Surrogate-model predictions

Formula	Symmetry	Case	Theory	Remark	Transition level ε(0/1-) measured from the VBM [eV]
tungstenite (tungsten disulphide)	P6$_3$/mmc, No. 194	defect pair of C incorporated on the S sublattice and Ni at an interstitial site (C$_{S}$–Ni$_{i}$)	ML-estimated HSE06	shallow levels aren't counted	0.98